Machine-learned estimates follow: all values approximate what the named method would give, and none is a calculation or measurement. Some random noise has been added.

If ML-estimated r2SCAN is used for the Ag(001)/Ta-ended Ta2AlC(0001) (211 MAX structure) junction incorporating C impurities at 1.3e15 cm⁻² (remark: not checked against measurements), the resulting relaxed separation work (lower of the values for leaving the impurity on the film or on the substrate) is 1.3 J/m².
ML-estimated r2SCAN+rVV10 puts the relaxed work of adhesion for Co(0001) bonded to In2O3(01-12) (corundum structure) with H at a coverage of 0.65 ML in between (remark: this method failed a lab check: a work of adhesion's change between two substrates) at 1.17 J/m2.
The ML-estimated HSE06 prediction for the defect-pair binding energy of a defect pair in Si with the N_i defect next to Cu at an interstitial site (remark: all defects neutral) is 1.63 eV.
For a pair of adjacent defects in Ge (Fd-3m) comprising a single Zn interstitial and interstitial Al, the ML-estimated HSE06 neutral complex binding energy is 1.0 eV.
At the ML-estimated r2SCAN level, the segregation energy for Si at a site normally held by Ge located at the Ge(001)/NiGa boundary (remark: an idealized interface) is -0.7 eV.
ML-estimated HSE06 | the first-neighbour pair formed by the Zn_i defect and the Pt interstitial in Si (Fd-3m) | neutral complex binding energy | about 0.9 eV
